Machine-learning estimates for known or invented materials.

When CdGaSbS in I212121 is calculated with ML-HSE06, the E_form is -0.44 eV/atom.
We ran ML-r2SCAN on Nd3SmGa4O12 in R3m and found that its E_form is -2.95 eV/atom.
When the titanium tantalum nitride TiTaN3 in Cmmm, orthorhombic is calculated with ML-r2SCAN, the E_form is -1.32 eV/atom.
When Hf2MgN8Sc2Ti3 in Pmmm, orthorhombic is calculated with ML-r2SCAN, the E_form is -1.90 eV/atom.